Machine-learning estimates, not calculations

Formula; Theory; Remark; Result
AgMg(110) on TiAl-ended Ti3AlC(111) (antiperovskite structure); ML-predicted r2SCAN+rVV10; this method has passed no lab check, and failed one on pairs that react; work of separation (WoS) 2.67 J/m^2
Cmcm YGe3(010) on Fd-3m C(100); ML-predicted r2SCAN+rVV10; this method failed a lab check: work of separation; work of interfacial separation 4.66 J/m^2
Fm-3m YH2(111) on Pnnm PtO2(100); ML-predicted r2SCAN+rVV10; this method failed a lab check: work of separation; work of interfacial separation 4.81 J/m^2
NaRhO2(0001) covered by Os(0001); ML-predicted r2SCAN+rVV10; this method failed a lab check: work of separation; work of interfacial separation 1.13 J/m^2
Cu3TaSe4(110) covered by NbIr(100); ML-predicted r2SCAN+rVV10; this method failed a lab check: work of separation; work of interfacial separation 2.32 J/m^2
WB2(0001) covered by Cr(100); ML-predicted r2SCAN+rVV10; -; work of interfacial separation 4.48 J/m^2
HoS(100) covered by ScGe2(001); ML-predicted r2SCAN+rVV10; -; work of interfacial separation 1.42 J/m^2
Ho(0001) covered by MgPd(100); ML-predicted r2SCAN+rVV10; -; work of interfacial separation 3.54 J/m^2
Rh(110) covered by Pd3Sn(110); ML-predicted r2SCAN+rVV10; -; work of interfacial separation 3.45 J/m^2
Ag2F(10-10) covered by Ta3B2(111); ML-predicted r2SCAN+rVV10; -; work of interfacial separation 3.42 J/m^2
Fm-3m Au(110) on R-3m Sb(01-15); ML-predicted r2SCAN+rVV10; -; work of interfacial separation 1.35 J/m^2
Pt(111) covered by K(100); ML-predicted r2SCAN+rVV10; -; work of interfacial separation 1.91 J/m^2